Approximate values from a learned model for real and hypothetical materials

When a (01$\bar{1}$3)-oriented surface of Mn$_3$Pt$_4$Ge$_2$ in P$\bar{3}$m1, no. 164 is calculated with ML-RPBE, the RPBE ΔE$_{ads}$(*H) is -0.32 eV.
We ran ML-r²SCAN+D4 on a (01$\bar{1}$2)-oriented surface of Sc$_2$SeS$_2$ in R$\bar{3}$m, no. 166 and found that its ionisation energy is 6.16 eV.
When K3Na3Bi2 in P4/nmm is calculated with ML-r²SCAN+rVV10, the estimated electronic band gap is 0.33 eV.
When Fm-3m SrCl2(111) on Fd-3m LaRu2(100) is calculated with ML-r²SCAN+rVV10 (remark: this method failed a lab check), the ideal work of separation is 0.77 J/m^2.
When I4/mmm SrO2(001) on Pbam Bi2Al4O9(001), fit 2 is calculated with ML-r²SCAN+rVV10 (remark: this method failed a lab check), the ideal work of separation is 0.36 J/m^2.
When HfGa6 in Pm-3m is calculated with ML-r²SCAN, the electrical resistivity at 300 K is 21.0 uOhm cm.
When BaTiNb$_2$O$_8$ in I$\bar{4}$2d, no. 122 is calculated with ML-r²SCAN, the modulus of elasticity in shear is 28.4 GPa.
We ran ML-r²SCAN with HSE06 band edges on HfSi2 on c-BN(001) (remark: this method failed a lab check) and found that its Schottky barrier Φ$_n$ is 3.22 eV.
When Lu$_8$CuSb$_{16}$Rh$_3$ in R3m, no. 160 is calculated with ML-r²SCAN+rVV10, the plasma frequency is 3.31 eV.
When a-(Zr$_{0.75}$Si$_{0.25}$)O$_2$ is calculated with ML-r²SCAN with HSE06's shift (remark: a learned potential made the glass; this method failed a lab check), the estimated band gap energy by the Tauc method is 5.28 eV.
We ran ML-r²SCAN+rVV10 on single-layer PdS$_2$ contacted by Zn(10$\bar{1}$0) and found that its work of separation without relaxation is 0.44 J/m^2.
When Hf$_4$Zr$_3$In$_2$Ni$_4$Bi$_6$Ru$_4$ in P2$_1$, no. 4 is calculated with ML-r²SCAN, the total (electronic + ionic) dielectric constant is 30.6.